Estimates, from a fitted model

# ML-estimated atomic volume Ω [Å^3]; ML-estimated Debye temperature [kelvins]
Ba1 Ge2 Mg2 N2 is 18.3 350
B2 Hf3 Rh5 is 14.0 360
Cu2 Pb1 is 16.6 210
Cs2Na2TiO4 is 18.8 260
K2Tm2B2TeO10 is 12.8 430
Cs1 S6 Si2 Sm1 is 26 220
Pd5 Pr2 Sn1 is 19.2 220
SrH14C4N6Cl2O2 is 10.7 320
orthorhombic Cl1 Gd1 O9 V2 (Pbcm, #57) is 14.8 320
Tl3Sb9S4O32 is 14.9 280
K2H5C2S2ClO5 is 14.2 260
Eu1 H2 Na1 O2 Pr1 is 14.7 320
Rh1 S3 Sn1 is 19.6 290
Ho3 P4 Rb3 S16 is 26 210
Hg1 K4 Mo3 O1 is 28 180
Mg1 O8 Sr2 V2 is 13.4 440
RbC3HgN3O3 is 16.7 170
Sn1 Zn3 is 18.3 220
B11 Nd1 is 8.4 960
Ba4 Mn3 O15 Si3 is 14.0 390
MgV4Ag2O12 (P4/nbm) is 13.7 350
Ge1 Mg2 P4 Si1 is 21 420
FeH8C2S2N2O4 is 11.6 290
Br6 Cs2 O18 Ti1 is 16.8 220